These calculated values have been blurred a little, so none is exact

formula; symmetry; system; method; remark; result
beta-Ga2O3; C2/m; 1NN complex of a single Sn atom replacing Ga with a vacancy on the Ga sublattice; approximate HSE06; "Sn_Ga–v_Ga(+2) can rearrange into a lower defect; the host may rearrange around Sn_Ga–v_Ga(+2); Sn_Ga–v_Ga can rearrange into a lower defect; v_Ga(+1) can rearrange into a lower defect; the host may rearrange around v_Ga(+1); v_Ga can rearrange into a lower defect"; binding energy of the complex formed via Sn_Ga(+1) + v_Ga(+1) → Sn_Ga–v_Ga(+2) 0.06 eV
bulk hexagonal BN; -; one Si atom in place of a host B atom as a nearest neighbour of a single Mg atom replacing B; approximate HSE06; -; reaction energy gain for Mg_B(-1) + Si_B(+1) → Mg_B–Si_B(0) 1.88 eV
MgO; Fm-3m; Ga occupying one Mg site with N substituting for O as its nearest neighbour; approximate HSE06; -; complex binding energy with E_F at the conduction band's bottom 0.25 eV
rutile SnO2; -; F on O's site next to Ta on Sn's site; approximate HSE06; -; binding energy at E_F = the conduction band's bottom -0.26 eV
monoclinic HfO2; -; aluminum in place of one hafnium atom beside an Al_Hf substitution; approximate HSE06; -; binding energy in the neutral charge state 1.65 eV
4H-SiC; -; F on C's site next to a vacancy of C; approximate HSE06; -; binding energy (positive if they attract) (F_C(+1) + v_C(-1) → F_C–v_C(0)) 2.04 eV
α-quartz SiO2; -; H at an interstitial site as a nearest neighbour of Sn at a site normally held by Si; approximate HSE06; -; charge-conserving binding energy for Sn_Si(0) + H_i(-1) → Sn_Si–H_i(-1) 1.6 eV
tetragonal SrTiO3; -; Sc on the Ti sublattice with the V_O defect as its nearest neighbour; approximate HSE06; "sensitive to the host's soft mode; the perfect host can distort, which the reference lacks"; binding energy, neutral complex from neutral partners 3.16 eV